Machine-learning estimates, not calculations

- zinc-blende cadmium telluride (space group #216), nearest-neighbor Si(Cd)–Ta(Cd) pair: surrogate hybrid DFT (HSE06) pairing energy for Si(Cd)⁰ + Ta(Cd)⁺ → (Si(Cd)-Ta(Cd))⁺ (> 0 is attractive) 0.2 eV
- periclase (magnesium oxide), nearest-neighbor K(Mg)–Hᵢ pair: ML-hybrid DFT (HSE06) pairing energy for K(Mg)⁰ + Hᵢ⁺ → (K(Mg)-Hᵢ)⁺ (> 0 is attractive) 0.6 eV
- zinc-blende GaP (space group F-43m), Ga on P's site next to Y on Ga's site: surrogate hybrid DFT (HSE06) pairing energy for Ga(P)⁰ + Y(Ga)⁰ → (Ga(P)-Y(Ga))⁰ (> 0 is attractive) 0.22 eV
- wurtzite beryllium oxide, nearest-neighbor Y(Be)–Zn(Be) pair: ML-hybrid DFT (HSE06) pairing energy for Y(Be)⁺ + Zn(Be)⁰ → (Y(Be)-Zn(Be))⁺ (> 0 is attractive) 0.06 eV
- diamond cubic silicon (space group #227), nearest-neighbor Mn(Si)–Clᵢ pair: surrogate hybrid DFT (HSE06) pairing energy for E_F at the CBM (> 0 is attractive) 1.42 eV
- monoclinic gallium oxide, nearest-neighbor C(O)–Crᵢ pair: ML-estimated hybrid DFT (HSE06) pairing energy for C(O)⁰ + Crᵢ²⁺ → (C(O)-Crᵢ)²⁺ (> 0 is attractive) 0.9 eV
- cubic diamond (carbon), nearest-neighbor Sb(C)–Cᵢ pair: ML-predicted hybrid DFT (HSE06) pairing energy for neutral defects (> 0 is attractive) 4.89 eV
- zinc-blende AlAs (space group F-43m), S on As's site next to interstitial Be: estimated hybrid DFT (HSE06) (remark: shallow levels aren't counted) (3+/+) charge transition level above the VBM 0.42 eV
- α-Al2O3 (space group R-3c), As on Al's site next to Ti on Al's site: surrogate hybrid DFT (HSE06) pairing energy for As(Al)⁰ + Ti(Al)⁺ → (As(Al)-Ti(Al))⁺ (> 0 is attractive) 0.42 eV
- wurtzite aluminum nitride (space group #186), diffusion of Al-site P via Al vacancies, singly negative: estimated DFT (r2SCAN) migration barrier 3.51 eV
- wurtzite gallium nitride (space group #186), W diffusing interstitially, net charge +4: estimated DFT (r2SCAN) migration barrier 1.6 eV
- α-quartz GeO2 (space group P3121), Nb on Ge's site next to interstitial Fe: estimated hybrid DFT (HSE06) pairing energy for Nb(Ge)⁺ + Feᵢ⁺ → (Nb(Ge)-Feᵢ)²⁺ (> 0 is attractive) -0.66 eV
- ordered Hf₀.₅Zr₀.₅O₂ (space group #7), nearest-neighbor Si(Hf)–Ta(Zr) pair, ordered alloy structure: estimated hybrid DFT (HSE06) (remark: shallow levels aren't counted) (3-/5-) charge transition level above the VBM 5.53 eV
- 2H-tungsten diselenide, nearest-neighbor K(W)–P(Se) pair: surrogate hybrid DFT (HSE06) pairing energy for E_F at the VBM (> 0 is attractive) 1.03 eV
- rhombohedral lanthanum aluminate, nearest-neighbor Ba(La)–Ge(La) pair: ML-predicted hybrid DFT (HSE06) (remark: shallow levels aren't counted) (0/2-) charge transition level above the VBM 3.67 eV
- sinoite (disilicon dinitride oxide), nearest-neighbor C(O)–Se(O) pair: estimated hybrid DFT (HSE06) pairing energy for E_F at the CBM (> 0 is attractive) -0.12 eV
- hafnium oxide (space group #29), F on the O site next to vanadium in an interstitial position: ML-estimated hybrid DFT (HSE06) pairing energy for F(O)⁺ + vanadiumᵢ²⁺ → (F(O)-vanadiumᵢ)³⁺ (> 0 is attractive) -0.36 eV
- monoclinic zirconia (space group #14), diffusion of Zr-site As via Zr vacancies, triply negative: surrogate DFT (r2SCAN) migration barrier 3.17 eV
- tetragonal tin monoxide (space group #129), Ta diffusing interstitially, doubly positive: ML-predicted DFT (r2SCAN) migration barrier 1.14 eV
- zircon-type hafnium silicate, nearest-neighbor As(Hf)–Ni(Si) pair: ML-hybrid DFT (HSE06) pairing energy for E_F at the VBM (> 0 is attractive) -0.31 eV
- c-indium oxide, nearest-neighbor Fe(In)–Ti(In) pair: ML-estimated hybrid DFT (HSE06) (remark: shallow levels aren't counted) (2+/+) charge transition level above the VBM 0.28 eV
- zinc-blende Si₀.₅Ge₀.₅, nearest-neighbor Ag(Si)–B(Ge) pair, ordered alloy structure: ML-predicted hybrid DFT (HSE06) (remark: shallow levels aren't counted) (-/2-) charge transition level above the VBM 0.74 eV
- hexagonal La2O3 (space group P-3m1), Mo on La's site next to N on O's site: surrogate hybrid DFT (HSE06) (remark: shallow levels aren't counted) (4+/2+) charge transition level below the CBM 3.68 eV
- zinc-blende ZnTe (space group #216), Sb diffusing interstitially, net charge 0: ML-estimated DFT (r2SCAN) migration barrier 0.64 eV